ML estimates for materials that may not exist

When WGa15Si8Te8 (No. 81) is calculated with ML-r2SCAN+rVV10, the bulk modulus is 59 GPa.
When C on N's site in LaTiVN4 (Pna21) is calculated with ML-DFT-HSE06 (remark: further charges may be stable), the transition level above valence band (+1/0) is 0.73 eV.
When indium orthotantalate (InTaO4) (No. 15) (at 300 K) is calculated with ML-DFT-r2SCAN, the isotopically pure lattice thermal conductivity is 5.7 W/(m K).
When the (102) surface plane of Ca3Si2P4 (No. 14) is calculated with ML-DFT-r2SCAN, the ionization potential is 4.29 eV.